These calculated values have been blurred a little, so none is exact

1. α-Al2O3, H_i-Vac_O associate: approximate HSE06 (remark: the atom fills the vacancy) transition level above valence band (+1/-1) 6.75 eV
2. zinc-blende CdTe [F-43m], B diffusing interstitially, 3+ charge state: approximate HSE06 migration barrier (in all three dimensions) 1.44 eV
3. zinc-blende GaP, Si_Ga-Mg_Ga associate: approximate HSE06 binding energy (positive if they attract) (Mg_Ga(-1) + Si_Ga(+1) → Mg_Ga–Si_Ga(0)) 0.68 eV
4. beta-Ga2O3, Sn_Ga-Li_Ga associate: approximate HSE06 binding energy (positive if they attract) (Li_Ga(-2) + Sn_Ga(+1) → Li_Ga–Sn_Ga(-1)) 1.21 eV
5. monoclinic HfO2 [P21/c], N on O's site next to interstitial Li: approximate HSE06 (remark: N_O–Li_i(+5) may not be converged) transition level above valence band (+5/+3) 1.42 eV
6. 2H-AlN, Ga_Al-B_Al associate: approximate HSE06 transition level above valence band (+1/0) 0.62 eV
7. α-quartz SiO2 [P3_221], S_O-As_Si associate: approximate HSE06 binding energy (positive if they attract) (As_Si(-1) + S_O(0) → As_Si–S_O(-1)) 1.02 eV
8. ordered Hf0.5Zr0.5O2 [Pc], La_Hf-C_O associate, long-range-ordered alloy: approximate HSE06 binding energy (positive if they attract) (C_O(-2) + La_Hf(-1) → C_O–La_Hf(-3)) -0.87 eV
9. 4H-SiC [P6_3mc], diffusion of Si-site Se via Si vacancies, 1+ charge state, unpaired electrons: 1: approximate r2SCAN migration barrier (within the (0 0 1) plane) 6.27 eV
10. MgO [Fm-3m], N on O's site next to Na on Mg's site: approximate HSE06 binding energy (positive if they attract) (Fermi level at the conduction band's bottom) -0.88 eV
11. c-Si, Li_i-Pt_Si associate: approximate HSE06 transition level above valence band (+1/0) 0.3 eV
12. cubic Sc2O3, Vac_O-Zr_Sc associate: approximate HSE06 transition level above valence band (+3/+2) 3.1 eV
13. BN [F-43m], Mg on B's site: approximate HSE06 transition level below conduction band (+1/0) 6.11 eV
14. bixbyite Y2O3, O_i-O_i associate: approximate HSE06 binding energy (positive if they attract) (O_i(-2) + O_i(0) → O_i–O_i(-2)) 0.32 eV
15. tetragonal SnO [P4/nmm], diffusion of O-site N via O vacancies, 1+ charge state: approximate r2SCAN migration barrier (within the (0 0 1) plane) 1.05 eV
16. cuprite Cu2O, Zn_Cu-Cl_O associate: approximate HSE06 (remark: the host may rearrange around Cl_O–Zn_Cu(-1)) transition level below conduction band (0/-1) 0.93 eV
17. InGaZnO4 [P2/m], Al on Ga's site next to Hf on In's site, an ordered alloy: approximate HSE06 binding energy (positive if they attract) (Fermi level at mid-gap) -0.01 eV
18. monoclinic ZrO2, N_O-Ga_Zr associate: approximate HSE06 transition level below conduction band (+3/+2) 3.91 eV
19. ZB GaAs, N_As-N_As associate: approximate HSE06 binding energy (positive if they attract) (Fermi level at the valence band's top) -0.31 eV
20. zincite (ZnO), Sn_Zn-Ag_Zn associate: approximate HSE06 (remark: at or just beyond a band edge in HSE06) transition level above valence band (+1/0) 3.2 eV
21. zinc-blende InP [F-43m], Be on In's site next to Zn on In's site: approximate HSE06 binding energy (positive if they attract) (Fermi level at the conduction band's bottom) -0.31 eV
22. bixbyite In2O3 [Ia-3], F on O's site next to a vacancy of O: approximate HSE06 transition level above valence band (+3/+2) 2.35 eV
23. 2H-MoS2 [P63/mmc], Se on S's site next to interstitial H: approximate HSE06 transition level above valence band (+1/0) 1.3 eV
24. HfSiO4 [I41/amd], vacancy of O next to a vacancy of O: approximate HSE06 binding energy (positive if they attract) (v_O(0) + v_O(+2) → v_O–v_O(+2)) 0.69 eV
25. diamond-cubic Ge, N_Ge-In_Ge associate: approximate HSE06 transition level below conduction band (0/-1) 0.23 eV
26. C [Fd-3m], Mg on C's site next to interstitial C: approximate HSE06 binding energy (positive if they attract) (Mg_C(-1) + C_i(0) → Mg_C–C_i(-1)) 4.59 eV
27. wurtzite BeO, F_O-F_O associate: approximate HSE06 (remark: F_O–F_O(-3) may not be converged) transition level above valence band (-2/-3) 8.69 eV
28. rutile SnO2 [P4_2/mnm], F diffusing interstitially, 1+ charge state: approximate HSE06 migration barrier (along [1 1 0]) 2.37 eV
29. La2O3 [P-3m1], S migration by the interstitial mechanism, hexagonal, charge -2: approximate r2SCAN (remark: In r2SCAN a form with the displaced host atom further from the guest, or the host further rearranged, lies up to 1.2 eV below the lowest compact form; The lowest form's or the saddle's largest moves, in the smaller cell and then in HSE06, add up to over 0.8 Å, so HSE06's value is less sure) migration barrier (within the (0 0 1) plane) 0.6 eV
30. antiferrodistortive SrTiO3, Vac_O-Na_Sr associate: approximate HSE06 (remark: sensitive to the host's soft mode; the perfect host can distort, which the reference lacks) binding energy (positive if they attract) (Na_Sr(-1) + v_O(+2) → Na_Sr–v_O(+1)) 0.03 eV
31. wurtzite GaN, Mg_Ga-Fe_Ga associate: approximate HSE06 binding energy (positive if they attract) (between neutral defects) 0.65 eV
32. Si2N2O [Cmc2_1], N_O-N_O associate: approximate HSE06 transition level above valence band (0/-2) 2.53 eV